# A fitted model's guesses for possibly hypothetical materials (not simulated directly)

face-centered cubic ruthenium metal, dilute-limit Rh incorporation by ML-r²SCAN -> heat of solution from its element 0.0 eV
TiTa₂Rh₃ [Cmmm] by ML-r²SCAN -> formation energy -0.6 eV per atom
BrRhP [Pnma], bromine vacancy hopping, path: the easiest by ML-r2SCAN on a learned potential's paths -> migration barrier 1.0 eV
AuInTe2 [I-42d], Te on In's site by ML-r2SCAN+rVV10 with HSE06 band edges (remark: further charges may be stable) -> transition level above valence band (+1/0) 0.2 eV